NaYP2O6 (C2) by ML-r²SCAN → optical dielectric constant calculated with r2SCAN 2.8
melt-quenched amorphous Si0.45Sr0.41Sc0.14OxNy (N/(N+O) = 0.22) by an ML model of a learned potential → dens. 3.6 g/cm3